Output of a DFT surrogate for real and hypothetical materials (not first-principles results):

Within ML-r²SCAN, TaZrAl2 [I4/mmm] is found to have a formation energy from the elements of -0.37 eV atom⁻¹.